Machine-learning estimates for real and hypothetical materials (not first-principles results)

When the iron–rhodium anti-site defect pair in RhFeTi2 (Fm-3m) (charge: 0) is calculated with ML-r2SCAN meta-GGA, the energy cost of swapping two nearby atoms is -0.09 eV.
When the barium–tin anti-site defect pair in SnBa3O (Pm-3m) (charge: 0) is calculated with ML-r2SCAN+rVV10, the energy cost of swapping two nearby atoms is 6.13 eV.
We ran ML-r2SCAN meta-GGA on the gold–copper anti-site defect pair in Au2CuF8 (P21/c) (charge: 0) and found that its energy cost of swapping two nearby atoms is 1.55 eV.
We ran ML-r2SCAN meta-GGA on the yttrium–magnesium anti-site defect pair in IrMgY4 (F-43m) (charge: 0) and found that its energy cost of swapping two nearby atoms is 1.04 eV.
When the strontium–neodymium anti-site defect pair in Nd4SrO7 (P1) (charge: 0) is calculated with ML-r2SCAN meta-GGA, the energy cost of swapping two nearby atoms is 0.24 eV.
When the silicon–iron anti-site defect pair in FeHoSi (P4/nmm) (charge: 0) is calculated with ML-r2SCAN meta-GGA, the energy cost of swapping two nearby atoms is 2.26 eV.
When the arsenic–tellurium anti-site defect pair in Mg5As4Te (Immm) (charge: 0) is calculated with ML-r2SCAN meta-GGA, the energy cost of swapping two nearby atoms is -0.02 eV.
When O and Se on each other's sites in ZrOSe (P213) (charge: 0) is calculated with ML-r2SCAN meta-GGA, the energy cost of swapping two nearby atoms is 3.31 eV.
We ran ML-r2SCAN+rVV10 on the silver–antimony anti-site defect pair in AgBaSb (P63/mmc) (charge: 0) and found that its energy cost of swapping two nearby atoms is 2.39 eV.
We ran ML-r2SCAN+rVV10 on S and Zn on each other's sites in Zn2SSe (P3m1) (charge: 0) and found that its energy cost of swapping two nearby atoms is 6.54 eV.
We ran ML-r2SCAN meta-GGA on the hafnium–silicon anti-site defect pair in HfCdSi3O9 (P-6c2) (charge: 0) and found that its energy cost of swapping two nearby atoms is 2.99 eV.
We ran ML-r2SCAN meta-GGA on the indium–scandium anti-site defect pair in InScNd2O6 (P31m) (charge: 0) and found that its energy cost of swapping two nearby atoms is 0.01 eV.
When the scandium–tantalum anti-site defect pair in ZnTa3ScO10 (P21/c) (charge: 0) is calculated with ML-r2SCAN meta-GGA, the energy cost of swapping two nearby atoms is 0.79 eV.
When the uranium–sulfur anti-site defect pair in UAg3S4 (P2/c) (charge: 0) is calculated with ML-r2SCAN meta-GGA, the energy cost of swapping two nearby atoms is 5.29 eV.
When the tin–tantalum anti-site defect pair in Sn2RuTa3C (Fd-3m) (charge: 0) is calculated with ML-r2SCAN meta-GGA, the energy cost of swapping two nearby atoms is 2.88 eV.
We ran ML-r2SCAN+rVV10 on the cadmium–calcium anti-site defect pair in CdCaTe2 (Pmc21) (charge: 0) and found that its energy cost of swapping two nearby atoms is 0.05 eV.